Rough figures, taken from calculations and perturbed at random

Q: What does approximate r2SCAN give for the F_O–V_O complex in the +3 charge state in polar orthorhombic HfO2 (remark: The guest and the vacancy have formal charges of one sign, so they may repel, and be kept together only by the definition)?
A: The kinetic barrier to long-range diffusion (along [0 0 1]) is 0.55 eV.